Estimates from a network trained on simulations.

When Fe₂ScTi (space group Cmcm) is calculated with ML-r²SCAN, the Drude plasma frequency is 3.4 eV.